These calculated values have been blurred a little, so none is exact

crystal & symmetry & system & functional & result \\
\hline
wurtzite GaN & P63mc & Al on Ga's site next to B on Ga's site & approximate HSE06 & binding energy of the complex (neutral defects, positive = bound) -0.37 eV \\
alpha-Al2O3 & R-3c & Hf on Al's site next to Hf on Al's site & approximate HSE06 & binding energy of the complex (($\mathrm{Hf_{Al}}$-$\mathrm{Hf_{Al}}$)$^{2-}$ from $\mathrm{Hf_{Al}}^{-}$ + $\mathrm{Hf_{Al}}^{-}$, positive = bound) 1.81 eV \\
4H-carborundum & - & complex of a gallium substitutional on silicon and a germanium substitutional on silicon & approximate HSE06 & binding energy of the complex (($\mathrm{Ga_{Si}}$-$\mathrm{Ge_{Si}}$)$^{-}$ from $\mathrm{Ga_{Si}}^{-}$ + $\mathrm{Ge_{Si}}^{0}$, positive = bound) 0.12 eV \\
HfO2 & Pca21 & C on O's site next to F on O's site & approximate HSE06 & binding energy of the complex (neutral defects, positive = bound) 3.09 eV \\